Estimated by a model fitted to DFT

wurtzite GaN, B_Ga substitution paired with a C_i interstitial; ML-predicted HSE06; binding energy (positive if they attract) (B_Ga(0) + C_i(0) → B_Ga–C_i(0)): 1.73 eV
beta-Ga2O3 (space group C2/m), 1NN complex of an extra Li atom between lattice sites with La occupying one Ga site; estimated HSE06; E_B (neutral): 0.14 eV
silicon, Ag at a site normally held by Si and an extra Cr atom between lattice sites on neighbouring sites; ML-HSE06; binding energy of the complex formed via Ag_Si(0) + Cr_i(+1) → Ag_Si–Cr_i(+1): 1.03 eV
wurtzite AlN, 1NN complex of the K interstitial with B on the Al sublattice; ML-HSE06; defect-pair binding energy for B_Al(0) + K_i(-1) → B_Al–K_i(-1): 1.04 eV
ferroelectric orthorhombic HfO2, substitutional carbon on the oxygen sublattice next to interstitial cobalt; ML-predicted HSE06; complex binding energy, C_O(-2) + Co_i(-1) → C_O–Co_i(-3): 0.47 eV
bixbyite In2O3 (space group Ia-3), substitutional Ba on the In site as a nearest neighbour of interstitial Na; ML-estimated HSE06; complex binding energy with E_F at the host's own trapped hole's level: -0.12 eV
α-Al2O3, F-on-O substitution directly beside the Al-on-O substitution; ML-predicted HSE06; complex binding energy, Al_O(+5) + F_O(+1) → Al_O–F_O(+6): -1.45 eV
m-ZrO2, gallium on the zirconium site next to zinc substituting for zirconium; ML-HSE06; binding energy for all-neutral constituents: 1.15 eV
hexagonal BN, one O atom in place of a host N atom in the first coordination shell of W at a site normally held by B; ML-HSE06; binding energy of the pair in charge state +2: -0.41 eV
HfZrO4 (space group Pc), nearest-neighbour pair of Lu occupying one Zr site and a single Cu interstitial, an ordered alloy; ML-estimated HSE06; binding energy (positive if they attract) (Lu_Zr(0) + Cu_i(+2) → Lu_Zr–Cu_i(+2)): 0.53 eV
bulk 2H-MoS2, substitutional Re on the Mo site immediately neighbouring substitutional Mg on the Mo site; ML-predicted HSE06; binding energy (positive if they attract) (Fermi level at mid-gap): 0.98 eV
4H-SiC, Te-on-Si substitution directly beside the O interstitial; surrogate HSE06; fixed-charge binding energy (q = +2): 0.15 eV
HfSiO4 (space group I41/amd), one Sr atom in place of a host Hf atom immediately neighbouring Ga substituting for Hf; ML-estimated HSE06; binding energy of the -3 complex: -0.35 eV
β-Si3N4 (space group P63/m), Hf replacing a Si atom next to Zr substituting for Si; ML-HSE06; binding energy, neutral complex from neutral partners: 0.03 eV